Task: estimate the ML-r²SCAN with HSE06 band edges result for Tb on Pt's site in CdPtF6 in R-3 (remark: further charges may be stable; 4f levels left out).
Answer: acceptor ionization energy (0/-) 1.35 eV

Q: What does ML-r²SCAN+rVV10 give for Cu$_{3}$Au(111) deposited on PbO(001) (remark: this method failed a lab check)?
A: The interfacial cleavage energy is 0.70 J/m².

Task: estimate the ML-RPBE result for the orthorhombic NbGaSi(021) surface in Cmcm.
Answer: DFT-RPBE adsorption energy E$_{ads}$ of H -0.11 eV

Q: What does ML-r2SCAN meta-GGA give for monoclinic Sr$_{2}$DyBiO$_{6}$ in C2/m?
A: The enthalpy of formation is -2.68 eV atom⁻¹.

Task: estimate the ML-r2SCAN meta-GGA result for the cubic Laves phase YRh$_{2}$(110) surface.
Answer: work function 3.91 eV

Q: What does an ML model of a dielectric-dependent hybrid + SOC give for Ca0.5Pb0.5Hf0.5Ti0.5O3/BaSnO3 on Ba0.5Ca0.5Zr0.5Hf0.5O3(001) (remark: this method failed a lab check)?
A: The VBO (Ca$_{0.5}$Pb$_{0.5}$Hf$_{0.5}$Ti$_{0.5}$O$_{3}$ relative to BaSnO$_{3}$) is 1.59 eV.

Task: estimate the ML-HSE06 hybrid DFT result for LiMgI3 in R-3.
Answer: predicted E$_{gap}$ 4.68 eV

Task: estimate the ML-r2SCAN meta-GGA result for amorphous aluminum lanthanum boron oxynitride (La/(Al+La+B) = 0.39, B/(Al+La+B) = 0.13, N/(N+O) = 0.21) (remark: a learned potential made the glass).
Answer: ε$_{s}$ 15.8

Q: What does ML-r²SCAN with HSE06's shift give for amorphous magnesium boron oxynitride (B/(Mg+B) = 0.35, N/(N+O) = 0.39) (remark: a learned potential made the glass; this method failed a lab check)?
A: The predicted Tauc bandgap E$_{g}$ is 4.25 eV.

Q: What does ML-r²SCAN+rVV10 give for amorphous Hf$_{0.59}$P$_{0.34}$La$_{0.07}$O$_{2.14}$ (remark: a learned potential made the glass)?
A: The mass density ρ$_{m}$ is 6.42 g/cm^3.

Q: What does ML-r2SCAN meta-GGA give for amorphous La68Si27Al5 oxynitride with 8% N (remark: a learned potential made the glass)?
A: The formation energy per atom (ΔE$_{f}$) is -3.30 eV atom⁻¹.

Task: estimate the ML-r²SCAN, quasi-harmonic to first order result for cubic La$_{2}$InS$_{4}$ in Fd$\bar{3}$m.
Answer: r2SCAN-calculated average linear thermal expansivity at T = 300 K 12.0 10⁻⁶/K

Task: estimate the ML-r2SCAN meta-GGA result for a neutral Sc vacancy defect (Vac$_{\mathrm{Sc}}$) in tetragonal Sc$_{5}$AlSb$_{2}$ in I4/mcm (Sc-rich limit).
Answer: formation energy E$_{f}$ 1.30 eV

Task: estimate the ML-HSE06 hybrid DFT result for the orthorhombic YPaO$_{4}$(111) surface in Cmmm (from the bulk band edges).
Answer: E$_{vac}$ − E$_{VBM}$ 7.12 eV

Q: What does ML-r²SCAN+rVV10 give for orthorhombic ordered Mg$_{0.2}$Zn$_{0.8}$Se in Cmc2$_{1}$?
A: The modulus of elasticity in shear is 25.5 GPa.

Q: What does ML-r²SCAN+U give for trigonal ZrCaVF$_{6}$ in P$\bar{3}$1c?
A: The enthalpy of formation is -3.63 eV atom⁻¹.